# Properties predicted by machine learning for materials that may not exist

We ran ML-HSE06 with spin–orbit coupling on the Ga0.5In0.5Sb/AlSb0.75As0.25 interface on a (001) InAs substrate (remark: this method failed a lab check) and found that its CBO (second layer relative to the first layer) is 0.38 eV. We ran ML-r²SCAN on Er2ZrNi2 (P-1) and found that its bare plasma frequency ω_pl is 2.37 eV. When Na4MgO3 (Cc) is calculated with ML-r²SCAN+U and HSE06, the electronic dielectric constant is 2.61. When Fd-3m YNi2(111)/C2/c Bi2Se3O10(110) is calculated with ML-r²SCAN+rVV10 (remark: this method failed a lab check), the work of separation (WoS) is 4.30 J/m^2. When R-3 Mo3Te4(01-12)/Fm-3m lithium sulfide (111) is calculated with ML-r²SCAN+rVV10 (remark: this method failed a lab check), the work of separation (WoS) is 0.27 J/m^2. When C10H8Cl2HgN2Se2 (C2/c) is calculated with ML-r²SCAN+rVV10, the hole eff. mass is 4.6 m₀. We ran ML-r²SCAN on Sc2MgSn3 (P-3m1) and found that its compression modulus is 64 GPa. When Pb4AlO2 (Pm-3m) is calculated with ML-r²SCAN, the compression modulus is 58 GPa. When Pnnm Ti2Se(100) on R-3c CaCO3(10-14) is calculated with ML-r²SCAN+rVV10 with HSE06 band edges (remark: this method failed a lab check), the Schottky barrier height for electrons is 2.14 eV. We ran ML-r²SCAN on TiRh4Pt (Cmmm) and found that its heat of formation is -0.51 eV per atom. When Sr16PtSn7O32 (P2/m) is calculated with ML-HSE, the estimated bandgap is 3.69 eV. We ran ML-r²SCAN on LiBa3Ti5Ta3O21 (Cmc21) and found that its isotropic average of the lattice thermal conductivity tensor at 300 K without isotopic disorder (phonon Boltzmann equation, r2SCAN meta-GGA) is 2.03 W/(m·K).